Surrogate-model predictions

crystalline InGaZnO4, with Ga and Zn ordered in rows, substitutional tantalum on the indium sublattice paired with zirconium at a zinc site | estimated HSE06 | Fermi-level-dependent binding energy at the valence band's top -0.85 eV
α-quartz SiO2, Li on Si's site next to N on O's site | ML-HSE06 | binding energy (positive if they attract) (Li_Si(-2) + N_O(0) → Li_Si–N_O(-2)) 1.39 eV
4H-SiC, Ag-on-Si substitution in the first coordination shell of Be on the Si sublattice | ML-estimated HSE06 | binding energy for all-neutral constituents 0.99 eV
wurtzite ZnO, As on Zn's site next to Li on Zn's site | ML-predicted HSE06 | binding energy (positive if they attract) (As_Zn(+1) + Li_Zn(-1) → As_Zn–Li_Zn(0)) 0.63 eV
tetragonal SnO, nearest-neighbor pair of a Be_i interstitial and Re replacing a Sn atom | ML-predicted HSE06 | binding energy, neutral complex from neutral partners 0.04 eV
C [Fd-3m], interstitial N next to interstitial vanadium (V, which isn't a vacancy) | estimated HSE06 | binding energy (positive if they attract) (N_i(0) + vanadium_i(+2) → N_i–vanadium_i(+2)) 2.7 eV
β-Ga2O3 [C2/m], one Co atom in an interstitial position with substitutional K on the Ga site as its nearest neighbour | ML-estimated HSE06 | binding energy for all-neutral constituents 5.73 eV
wurtzite GaN, one As atom in place of a host Ga atom directly beside the Ta-on-Ga substitution | ML-predicted HSE06 | reaction energy gain for As_Ga(0) + Ta_Ga(+1) → As_Ga–Ta_Ga(+1) 0.76 eV
baddeleyite-type HfO2, nearest-neighbor pair of Ca replacing a Hf atom and a Be_Hf substitution | ML-predicted HSE06 | binding energy (positive if they attract) (Fermi level at the host's own trapped hole's level) 1.4 eV
zinc-blende GaP, Ag at a Ga site next to O replacing a P atom | ML-HSE06 | neutral-state association energy 2.45 eV
beta-Si3N4 [P63/m], 1NN complex of substitutional Zr on the Si site with substitutional Ge on the Si site | ML-predicted HSE06 | neutral complex dissociation energy -0.05 eV
rutile SnO2, In_Sn substitution next to a Cr interstitial | ML-predicted HSE06 | pair binding energy for a Fermi level at mid-gap 1.68 eV
zinc-blende InP, Ba_In-Cl_P pair | ML-predicted HSE06 | binding energy (attraction positive) for Ba_In(-1) + Cl_P(+2) → Ba_In–Cl_P(+1) 1.21 eV
silicon, C_Si-Co_i pair | ML-estimated HSE06 | binding energy (positive if they attract) (C_Si(0) + Co_i(+1) → C_Si–Co_i(+1)) -0.11 eV
cubic BN, Ga substituting for N paired with Na replacing a B atom | surrogate HSE06 | charge-conserving binding energy for Ga_N(+1) + Na_B(0) → Ga_N–Na_B(+1) 5.32 eV
theta-Al2O3, Ti on Al's site next to interstitial Ni | surrogate HSE06 | binding energy for Ti_Al(-1) + Ni_i(0) → Ti_Al–Ni_i(-1) 0.72 eV